Machine-learning estimates, not calculations

{"compound": "4H-SiC", "system": "As on C's site next to P on C's site", "method": "surrogate HSE06", "binding energy of the complex formed via As_C(+1) + P_C(+1) → As_C–P_C(+2) [eV]": -0.5}